Rough figures, taken from calculations and perturbed at random

| Crystal | Space group | System | Method | Remark | Result |
|---|---|---|---|---|---|
| hafnium zirconate | Pc, No. 7 | C_O–Si_Hf pair, ordered alloy | approximate HSE06 | - | binding energy (positive if they attract) (between neutral defects) 1.32 eV |
| baddeleyite (zirconium(IV) oxide) | - | C_O–N_O pair | approximate HSE06 | C_O–N_O(+7) may not be converged; C_O(+6) may not be converged; a level of C_O–N_O may be missing | binding energy (positive if they attract) (C_O(+6) + N_O(+1) → C_O–N_O(+7)) 0.25 eV |
| monoclinic hafnium(IV) oxide | - | migration of the zirconium interstitial, q=+2 | approximate r2SCAN | - | migration barrier (along [1 0 1]) 2.69 eV |
| wurtzite gallium mononitride | - | Mn_Ga–S_N pair | approximate HSE06 | - | binding energy (positive if they attract) (Mn_Ga(+1) + S_N(+1) → Mn_Ga–S_N(+2)) -0.01 eV |
| 4H-carborundum | P63mc, No. 186 | Mg_Si–Mg_Si pair | approximate HSE06 | Mg_Si–Mg_Si can rearrange into a lower defect | binding energy (positive if they attract) (Mg_Si(0) + Mg_Si(0) → Mg_Si–Mg_Si(0)) 0.48 eV |
| rutile titanium(IV) oxide | - | Al_Ti–F_O pair | approximate HSE06 | sensitive to the host's soft mode | binding energy (positive if they attract) (Al_Ti(-1) + F_O(0) → Al_Ti–F_O(-1)) 0.08 eV |
| wurtzite aluminium nitride | - | C_N–Sc_Al pair | approximate HSE06 | - | binding energy (positive if they attract) (C_N(0) + Sc_Al(0) → C_N–Sc_Al(0)) 0.31 eV |
| sapphire (aluminum(III) oxide) | - | C_Al–Mg_Al pair | approximate HSE06 | - | transition level above valence band (-1/-2) 5.35 eV |